Machine-learning estimates, not calculations

compound	theory	remark	work of separation [J/m²]
Pd₃S (111) (Cmcm) on NbAs (001) (I4₁md)	ML-estimated r2SCAN+rVV10	-	3.7
V₂GaC (0001) (P6₃/mmc) on SrHCl (001) (P4/nmm)	ML-estimated r2SCAN+rVV10	this method failed a lab check: work of separation	0.8